Surrogate-model predictions

We ran ML-estimated HSE06 on substitutional S on the O site in the first coordination shell of H at an interstitial site in polar orthorhombic HfO2 and found that its binding energy in the neutral charge state is 0.26 eV. We ran ML-predicted HSE06 on an interstitial Mn atom with an interstitial H atom as its nearest neighbour in wurtzite GaN and found that its association energy for H_i(+1) + Mn_i(0) + e⁻ → H_i–Mn_i(0) is 1.34 eV. We ran ML-predicted HSE06 on S on O's site next to Si on Zr's site in monoclinic ZrO2 and found that its complex binding energy for total charge 0 is 1.62 eV. When Ag on Ga's site next to Be on Ga's site in β-Ga2O3 is calculated with estimated HSE06, the fixed-charge binding energy for Ag_Ga(0) + Be_Ga(-1) → Ag_Ga–Be_Ga(-1) is 0.55 eV. When vanadium (V, which isn't a vacancy) on Si's site next to interstitial Fe in 4H-SiC (P63mc) is calculated with estimated HSE, the E_bind (positive means attraction) for vanadium_Si^0 + Fe_i^+ ⇌ (vanadium_Si–Fe_i)^+ is 0.96 eV. We ran ML-estimated HSE06 on a Zn_Al substitution paired with a manganese atom at an interstitial site in theta-Al2O3 and found that its binding energy for all-neutral constituents is 4.32 eV. When the 1NN complex of an interstitial Si atom with one W atom in place of a host Si atom in silicon is calculated with ML-estimated HSE06, the binding energy (positive if they attract) (W_Si(+1) + Si_i(+1) → W_Si–Si_i(+2)) is 1.25 eV. We ran ML-estimated r2SCAN on diffusing As interstitials, q = +3 in α-quartz SiO2 and found that its energy barrier for diffusion (excluding formation) is 0.55 eV.